{"compound": "β-(Al₀.₆₂₅Ga₀.₃₇₅)₂O₃/β-Al₀.₇₅In₀.₅Ga₀.₇₅O₃, strained to β-Ga₂O₃ (010)", "method": "an ML model of a dielectric-dependent hybrid + spin-orbit coupling", "remark": "this method failed a lab check", "valence band lineup (β-Al₁.₂₅Ga₀.₇₅O₃ measured from β-Al₀.₇₅In₀.₅Ga₀.₇₅O₃) [eV]": -0.10}
{"compound": "NaNbO₃/KTa₀.₇₅Nb₀.₂₅O₃, strained to SrTiO₃ (001)", "method": "an ML model of a dielectric-dependent hybrid + spin-orbit coupling", "remark": "this method failed a lab check", "valence band lineup (NaNbO₃ measured from KTa₀.₇₅Nb₀.₂₅O₃) [eV]": 0.04}
{"compound": "AgSbO₃/K₀.₅Ag₀.₅SbO₃, strained to Ba₀.₅Pb₀.₅TiO₃ (001)", "method": "an ML model of a dielectric-dependent hybrid + spin-orbit coupling", "remark": "this method failed a lab check", "valence band lineup (AgSbO₃ measured from K₀.₅Ag₀.₅SbO₃) [eV]": 0.13}
{"compound": "β-Al0.5Ga1.5O3/β-Al1.5In0.5O3 on β-AlIn0.25Ga0.75O3(001)", "method": "an ML model of a dielectric-dependent hybrid + spin-orbit coupling", "remark": "this method failed a lab check", "valence band lineup (β-Al₀.₅Ga₁.₅O₃ measured from β-Al₁.₅In₀.₅O₃) [eV]": 0.26}
{"compound": "BaHf₀.₅Ge₀.₅O₃/AgTaO₃, strained to SrTiO₃ (001)", "method": "an ML model of a dielectric-dependent hybrid + spin-orbit coupling", "remark": "this method failed a lab check", "valence band lineup (BaHf₀.₅Ge₀.₅O₃ measured from AgTaO₃) [eV]": -0.90}
{"compound": "LaAl0.5Sc0.5O3/Ba0.5Pb0.5HfO3 on NdScO3(001)", "method": "an ML model of a dielectric-dependent hybrid + spin-orbit coupling", "remark": "this method failed a lab check", "valence band lineup (LaAl₀.₅Sc₀.₅O₃ measured from Ba₀.₅Pb₀.₅HfO₃) [eV]": -0.51}
{"compound": "LaAl₀.₅Lu₀.₅O₃/YInO₃, strained to SrTiO₃ (001)", "method": "an ML model of a dielectric-dependent hybrid + spin-orbit coupling", "remark": "this method failed a lab check", "valence band lineup (LaAl₀.₅Lu₀.₅O₃ measured from YInO₃) [eV]": 0.04}
{"compound": "Sr0.5Pb0.5SnO3/LaScO3 on KTa0.25Nb0.75O3(001)", "method": "an ML model of a dielectric-dependent hybrid + spin-orbit coupling", "remark": "this method failed a lab check", "valence band lineup (Sr₀.₅Pb₀.₅SnO₃ measured from LaScO₃) [eV]": 0.47}
{"compound": "LaInO3/La0.5Bi0.5In0.5Y0.5O3 on BaSnO3(001)", "method": "an ML model of a dielectric-dependent hybrid + spin-orbit coupling", "remark": "this method failed a lab check", "valence band lineup (LaInO₃ measured from La₀.₅Bi₀.₅In₀.₅Y₀.₅O₃) [eV]": -0.57}
{"compound": "BiAl₀.₇₅Sc₀.₂₅O₃/PbTiO₃, strained to NdGaO₃ (001)", "method": "an ML model of a dielectric-dependent hybrid + spin-orbit coupling", "remark": "this method failed a lab check", "valence band lineup (BiAl₀.₇₅Sc₀.₂₅O₃ measured from PbTiO₃) [eV]": -0.45}
{"compound": "β-Al₀.₇₅In₀.₅Ga₀.₇₅O₃/β-(Al₀.₁₂₅Ga₀.₈₇₅)₂O₃, strained to β-Al₀.₂₅In₀.₂₅Ga₁.₅O₃ (2̄01)", "method": "an ML model of a dielectric-dependent hybrid + spin-orbit coupling", "remark": "this method failed a lab check", "valence band lineup (β-Al₀.₇₅In₀.₅Ga₀.₇₅O₃ measured from β-Al₀.₂₅Ga₁.₇₅O₃) [eV]": 0.24}
{"compound": "NaTa₀.₅Sb₀.₅O₃/BiAl₀.₂₅Sc₀.₇₅O₃, strained to BaSn₀.₇₅Ti₀.₂₅O₃ (001)", "method": "an ML model of a dielectric-dependent hybrid + spin-orbit coupling", "remark": "this method failed a lab check", "valence band lineup (NaTa₀.₅Sb₀.₅O₃ measured from BiAl₀.₂₅Sc₀.₇₅O₃) [eV]": -1.00}
{"compound": "β-Al₀.₂₅In₀.₂₅Ga₁.₅O₃/β-Al₀.₅In₀.₅GaO₃, strained to β-Al₀.₂₅Ga₁.₇₅O₃ (2̄01)", "method": "an ML model of a dielectric-dependent hybrid + spin-orbit coupling", "remark": "this method failed a lab check", "valence band lineup (β-Al₀.₂₅In₀.₂₅Ga₁.₅O₃ measured from β-Al₀.₅In₀.₅GaO₃) [eV]": -0.29}
{"compound": "La₀.₅Bi₀.₅InO₃/K₀.₅Na₀.₅NbO₃, strained to KNbO₃ (001)", "method": "an ML model of a dielectric-dependent hybrid + spin-orbit coupling", "remark": "this method failed a lab check", "valence band lineup (La₀.₅Bi₀.₅InO₃ measured from K₀.₅Na₀.₅NbO₃) [eV]": 0.65}
{"compound": "LaSc₀.₇₅In₀.₂₅O₃/KTaO₃, strained to NdScO₃ (001)", "method": "an ML model of a dielectric-dependent hybrid + spin-orbit coupling", "remark": "this method failed a lab check", "valence band lineup (LaSc₀.₇₅In₀.₂₅O₃ measured from KTaO₃) [eV]": 0.02}
{"compound": "β-Al0.25Ga1.75O3/β-Al0.75In0.5Ga0.75O3 on β-Al0.5Ga1.5O3(001)", "method": "an ML model of a dielectric-dependent hybrid + spin-orbit coupling", "remark": "this method failed a lab check", "valence band lineup (β-Al₀.₂₅Ga₁.₇₅O₃ measured from β-Al₀.₇₅In₀.₅Ga₀.₇₅O₃) [eV]": -0.18}
{"compound": "LaAl₀.₂₅Sc₀.₇₅O₃/KNbO₃, strained to SrZrO₃ (001)", "method": "an ML model of a dielectric-dependent hybrid + spin-orbit coupling", "remark": "this method failed a lab check", "valence band lineup (LaAl₀.₂₅Sc₀.₇₅O₃ measured from KNbO₃) [eV]": -0.33}
{"compound": "CaZrO₃/AgTa₀.₅Nb₀.₅O₃, strained to PbHf₀.₅Ge₀.₅O₃ (001)", "method": "an ML model of a dielectric-dependent hybrid + spin-orbit coupling", "remark": "this method failed a lab check", "valence band lineup (CaZrO₃ measured from AgTa₀.₅Nb₀.₅O₃) [eV]": -1.16}
{"compound": "La₀.₅Bi₀.₅ScO₃/KNb₀.₂₅Sb₀.₇₅O₃, strained to LaAl₀.₅Lu₀.₅O₃ (001)", "method": "an ML model of a dielectric-dependent hybrid + spin-orbit coupling", "remark": "this method failed a lab check", "valence band lineup (La₀.₅Bi₀.₅ScO₃ measured from KNb₀.₂₅Sb₀.₇₅O₃) [eV]": 1.42}
{"compound": "β-(Al₀.₇₅In₀.₂₅)₂O₃/β-(Al₀.₆₂₅Ga₀.₃₇₅)₂O₃, strained to β-Al₀.₇₅In₀.₂₅GaO₃ (2̄01)", "method": "an ML model of a dielectric-dependent hybrid + spin-orbit coupling", "remark": "this method failed a lab check", "valence band lineup (β-Al₁.₅In₀.₅O₃ measured from β-Al₁.₂₅Ga₀.₇₅O₃) [eV]": 0.24}
{"compound": "KNbO₃/BiGaO₃, strained to CaZr₀.₅Ge₀.₅O₃ (001)", "method": "an ML model of a dielectric-dependent hybrid + spin-orbit coupling", "remark": "this method failed a lab check", "valence band lineup (KNbO₃ measured from BiGaO₃) [eV]": -0.92}
{"compound": "SrHfO3/LaScO3 on Ca0.5Pb0.5HfO3(001)", "method": "an ML model of a dielectric-dependent hybrid + spin-orbit coupling", "remark": "this method failed a lab check", "valence band lineup (SrHfO₃ measured from LaScO₃) [eV]": -0.56}
{"compound": "BiScO₃/KNbO₃, strained to Ca₀.₅Pb₀.₅Sn₀.₅Ti₀.₅O₃ (001)", "method": "an ML model of a dielectric-dependent hybrid + spin-orbit coupling", "remark": "this method failed a lab check", "valence band lineup (BiScO₃ measured from KNbO₃) [eV]": 0.81}
{"compound": "β-Al0.5Ga1.5O3/β-Al0.75In0.25GaO3 on β-Al1.25Ga0.75O3(010)", "method": "an ML model of a dielectric-dependent hybrid + spin-orbit coupling", "remark": "this method failed a lab check", "valence band lineup (β-Al₀.₅Ga₁.₅O₃ measured from β-Al₀.₇₅In₀.₂₅GaO₃) [eV]": 0.01}